Output of a DFT surrogate for real and hypothetical materials (not first-principles results):

formula  theory  remark  band offset CBM(β-Al$_{1.5}$In$_{0.5}$O$_3$) − CBM(β-In$_{0.25}$Ga$_{1.75}$O$_3$) [eV]
β-In0.25Ga1.75O3/β-Al1.5In0.5O3 on β-In0.25Ga1.75O3(001)  an ML model of a dielectric-dependent hybrid+SOC  this method failed a lab check  0.9